Rough figures, taken from calculations and perturbed at random.

In the approximate PBE0 description of In on Ga's site next to S on O's site in β-Ga2O3 (C2/m), the (2+/0) transition level above the valence band is 2.0 eV.
Approximate r2SCAN meta-GGA (2+/0) transition level above the valence band for Te on As's site next to a vacancy of As in zinc-blende GaAs (F-43m) (remark: the host may rearrange around Te_As–v_As(0); Te_As–v_As can rearrange into a lower defect): 1.13 eV.
If you need the (+/-) transition level above the valence band for Ge on Si's site next to interstitial H in 4H-SiC (P63mc), approximate r2SCAN meta-GGA gives 1.43 eV.
For the (0/-) acceptor level above the valence band for Al on the Hf site next to Ca on the Hf site (AlHf–CaHf) in baddeleyite-type HfO2 (remark: the host may rearrange around Al_Hf–Ca_Hf(0); the host may rearrange around Al_Hf–Ca_Hf(-1)), the approximate r2SCAN meta-GGA value is about -0.06 eV.
The (3+/2+) triple donor level above the valence band that approximate r2SCAN meta-GGA assigns to B on the Si site next to N on the O site (BSi–NO) in quartz (SiO2) (P3221) (remark: B_Si–N_O(+3) may not be converged; B_Si–N_O(+2) has rearranged away from the named sites; the host may rearrange around B_Si–N_O(+2); the host may rearrange around B_Si–N_O(+3)) is -0.55 eV.
We consider C on the O site next to Ti on the Al site (CO–TiAl) in alpha-Al2O3 (R-3c) (remark: C_O–Ti_Al(-3) has rearranged away from the named sites), for which the approximate r2SCAN meta-GGA (2-/3-) triple acceptor level above the valence band is about 7.34 eV.
Going by approximate r2SCAN meta-GGA, the (-/2-) double acceptor level above the valence band for Mg on the Si site (MgSi) in β-Si3N4 should be about 1.1 eV.
When Mg on the Al site next to Si on the Al site (MgAl–SiAl) in sapphire (Al2O3) is treated with approximate HSE06 hybrid DFT, the (+/0) donor level above the valence band is about 0.28 eV.
This section concerns Hf on the Y site next to Zr on the Y site (HfY–ZrY) in C-type Y2O3, whose (0/-) acceptor level above the valence band in approximate PBE0 is about 5.51 eV.
Within the approximate HSE06 hybrid DFT approximation, the (2+/+) double donor level above the valence band for Sc on Al's site next to a vacancy of N in wurtzite AlN (P63mc) takes the value about 1.01 eV.
In approximate PBE0, the (-/3-) transition level above the valence band associated with Y on the Zr site next to an O vacancy (YZr–VO) in monoclinic ordered Hf0.5Zr0.5O2 (Pc, an ordered alloy) is 5.9 eV.
Entry for Ca on the Al site next to Ge on the Al site (CaAl–GeAl) in α-Al2O3: approximate r2SCAN meta-GGA (0/2-) transition level above the valence band = about 5.2 eV.
For Al vacancy in θ-Al2O3 (C2/m), the approximate HSE06 hybrid DFT (0/-) acceptor level above the valence band is about 1.11 eV.
